Machine-learning estimates, not calculations

Pnma CaTiO3(100)/Fm-3m LaN(100) junction by surrogate r2SCAN+rVV10 => work per unit area to separate the interface into two free surfaces 1.01 J m⁻²
Fddd TiSi2(111)/R-3m SrZrN2(10-14) junction by surrogate r2SCAN+rVV10 (remark: this method failed a lab check: work of separation) => work per unit area to separate the interface into two free surfaces 1.25 J m⁻²
P-6m2 MoC(11-20)/Im-3m W(110) junction by surrogate r2SCAN+rVV10 => work per unit area to separate the interface into two free surfaces 5.38 J m⁻²
P6_3/mmc Ta2AlC(0001)/P6/mmm ScB2(10-11) junction by surrogate r2SCAN+rVV10 => work per unit area to separate the interface into two free surfaces 4.26 J m⁻²
I4_1/amd YSi2(001)/I4/mmm K2UO4(001) junction by surrogate r2SCAN+rVV10 (remark: this method failed a lab check: work of separation) => work per unit area to separate the interface into two free surfaces 0.38 J m⁻²
R-3m RbLuO2(0001) on P42/mnm TiO2(110) by surrogate r2SCAN+rVV10 => work per unit area to separate the interface into two free surfaces 0.6 J m⁻²
R-3c Fe2O3(0001)/P-3m1 CaI2(0001) junction by surrogate r2SCAN+rVV10 => work per unit area to separate the interface into two free surfaces 0.31 J m⁻²
P63/mmc LaSeF(0001) on R-3c Ga2O3(0001) by surrogate r2SCAN+rVV10 => work per unit area to separate the interface into two free surfaces 1.56 J m⁻²
P6_3/mmc Nb2AlC(0001)/I4/mcm TlInSe2(100) junction by surrogate r2SCAN+rVV10 (remark: this method failed a lab check: work of separation) => work per unit area to separate the interface into two free surfaces 2.38 J m⁻²
Pnma FeB(110)/Fm-3m Ag(111) junction by surrogate r2SCAN+rVV10 => work per unit area to separate the interface into two free surfaces 2.06 J m⁻²
P6_3/mmc AlTi4N3(0001)/P4/nmm HfSiS(001) junction by surrogate r2SCAN+rVV10 => work per unit area to separate the interface into two free surfaces 3.03 J m⁻²
Fd-3m YNi2(100)/P6_3/mmc Pt2Si3(0001) junction by surrogate r2SCAN+rVV10 => work per unit area to separate the interface into two free surfaces 3.58 J m⁻²